Li1 N1 (Pnma) / ML-r2SCAN, quasi-harmonic to first order / average linear CTE at 300 K (r2SCAN) 25.8 ppm/°C